Predictions of a model fitted to DFT for real and hypothetical materials

Within ML-r2SCAN+rVV10 with HSE06 band edges, a N-for-P substitution in BaMg2P2 [P-3m1, No. 164] (at the chemical potential limit most favorable to the defect) (remark: further charges may be stable) is found to have a formation energy (EF = Eg/2) of 1.61 eV.